Estimated by a model fitted to DFT

Within ML-predicted r2SCAN+rVV10, the trigonal Ni$_2$In$_3$(01$\bar{1}$1)/cubic TiC(100) interface is found to have a work of interfacial separation of 2.4 J m-2.
the B2 ThTe(111)/cubic Pd$_3$Sn(111) interface was studied in ML-predicted r2SCAN+rVV10, where its work of interfacial separation equals 2.9 J m-2.